Machine-learning estimates, not calculations

## ScTaO₄(111̄) (P2/c)/YN(100) (Fm3̄m) interface
estimated r2SCAN+rVV10 results
work of separation: 1.42 J/m²

## Ta₅Si₃(211) (I4/mcm)/Li(100) (Im3̄m) interface
estimated r2SCAN+rVV10 results
work of separation: 2.2 J/m²

## TaN(101̄1) (P6̄2m)/Bi₂Ru₂O₇(100) (Fd3̄m) interface
estimated r2SCAN+rVV10 results
work of separation: 2.35 J/m²

## Co₂FeGa(100) (Fm3̄m)/NbIr(110) (P4/mmm) interface
estimated r2SCAN+rVV10 results
work of separation: 5.56 J/m²

## P213 PdGa(111) on P-3m1 HfS2(0001)
estimated r2SCAN+rVV10 results
remark: this method failed a lab check: work of separation
work of separation: 0.96 J/m²

## CuAlTe₂(103) (I4̄2d)/NaScO₂(0001) (R3̄m) interface
estimated r2SCAN+rVV10 results
work of separation: 0.56 J/m²

## TlBr(110) (Pm3̄m)/SrHfO₃(010) (Pnma) interface
estimated r2SCAN+rVV10 results
work of separation: 0.79 J/m²

## AuBr(001) (P4₂/ncm)/OsSb₂(101) (Pnnm) interface
estimated r2SCAN+rVV10 results
work of separation: 0.41 J/m²